# Surrogate-model predictions for materials that may not exist (not simulated directly)

Calculations on a (001)-oriented Na6BeTe4 surface [Amm2] (from the bulk band edges) with ML-hybrid DFT (HSE06) yield an E_vac − E_VBM of 4.13 eV.
With ML-DFT (r2SCAN), we obtain for a (11-20)-oriented LaHfSbO6 surface [P312] (from the bulk band edges) an E_vac − E_VBM of 7.49 eV.
With ML-hybrid DFT (HSE06), we obtain for a (111)-oriented Zn3Hf2ZrN6 surface [C2/m] (from the bulk band edges) an E_vac − E_VBM of 4.91 eV.
Calculations on a (112)-oriented Ba2TaVO6 surface [I4/mmm] (from the bulk band edges) with ML-hybrid DFT (HSE06) yield an E_vac − E_VBM of 5.22 eV.